Predictions of a model fitted to DFT for known or invented materials:

Calculations on Rh2Nb4Si5 in #72 with ML-DFT (r2SCAN) yield an intrinsic resistivity at 300 K of 96 μΩ-cm. With ML-r²SCAN+U, we obtain for Cu7Na9O8 in #38 a hole eff. mass of 6.8 mₑ. With ML-DFT (r2SCAN), we obtain for Ni7Li in #225 a shear elastic modulus of 93 GPa. Calculations on YF3 (010) with an Ir (001) overlayer with ML-r²SCAN+rVV10 (remark: this method failed a lab check) yield a work of separation of 0.48 J/m^2. Calculations on Bi5Sb3S12(10-17) surface in #146 with an ML model of the study of adsorption in HSE06+D4 (starting from r²SCAN+rVV10's structures) yield an adsorption energy ΔE_H calculated with HSE06+D4 of 0.26 eV. With ML-r²SCAN+rVV10, we obtain for ZnO (10−10) with an Al (111) overlayer (remark: this method failed a lab check) a work of separation of 1.59 J/m^2. Calculations on DySrSi4 in #191 with ML-DFT (r2SCAN) (remark: 4f levels left out) yield a predicted bandgap energy of 0.00 eV. With ML-r²SCAN+U, we obtain for V3AlLaAsO12 in #2 an electron effective mass m* of 9.3 mₑ. With ML-hybrid DFT (HSE06), we obtain for C20H16Br2 in #2 a predicted bandgap energy of 3.62 eV. With ML-DFT (r2SCAN), we obtain for the (001) surface of Fe5Ga2B in I4/mcm a F adsorption energy (r2SCAN) of -1.01 eV. With ML-r²SCAN+rVV10 with HSE06 band edges, we obtain for P-3m1 CaO2H2(0001) on R3m BaTiO3(11-20) an Ev(CaO2H2) - Ev(BaTiO3) of -0.38 eV. Calculations on Cr6Hf3La2Na6As2S24 in #12 with ML-DFT (r2SCAN) yield an electron effective mass m* of 2.9 mₑ. Calculations on Pd12Ba(100) surface in #226 with ML-DFT (r2SCAN) yield a WF of 4.18 eV. Calculations on C8H14S4 in P-1 with ML-r²SCAN+rVV10 yield an enthalpy of formation of -0.08 eV/atom. With ML-r²SCANh, we obtain for NaGaSe2 in I-42d a total (electronic + ionic) dielectric constant of 8.4. Calculations on CoAlSe3 in R3m with ML-r²SCAN+rVV10 yield a hole eff. mass of 1.59 mₑ.